ML estimates for real and hypothetical materials.

ML-r²SCAN gives CuCr3Ti2 (space group R-3m) a max. atomic-sphere spin moment m_s of 1.5 μB. ML-r²SCAN gives Sn6Mn6Tm (space group P6/mmm) (remark: 4f moments left out) a max. atomic-sphere spin moment m_s of 3.7 μB. ML-r²SCAN gives AuPt2V2 (space group P4/mbm) a max. atomic-sphere spin moment m_s of 1.4 μB. ML-r²SCAN predicts that VSiPd2As2 (space group Pmc21) has a max. atomic-sphere spin moment m_s of 1.5 μB. ML-r2SCAN+U gives Cr6Tl4Li2F21 (space group I4/mmm) a max. atomic-sphere spin moment m_s of 3.0 μB. ML-r2SCAN+U gives Ba2MoO4 (space group Pbca) a max. atomic-sphere spin moment m_s of 1.0 μB. ML-r²SCAN predicts that Ag2CoGeS4 (space group P1) has a max. atomic-sphere spin moment m_s of 2.4 μB. ML-r2SCAN+U gives Sn2Cu5LiNaGe2O14 (space group P-1) a max. atomic-sphere spin moment m_s of 0.7 μB. ML-r²SCAN predicts that Bi2Pd3Mn (space group Pmm2) has a max. atomic-sphere spin moment m_s of 4.2 μB. ML-r²SCAN gives Ga2In2Co3 (space group C2/m) a max. atomic-sphere spin moment m_s of 1.4 μB. ML-r²SCAN gives LiTl2FeF6 (space group Fm-3m) a max. atomic-sphere spin moment m_s of 4.0 μB. ML-r²SCAN gives MnSrSi2 (space group P21/m) a max. atomic-sphere spin moment m_s of 3.4 μB.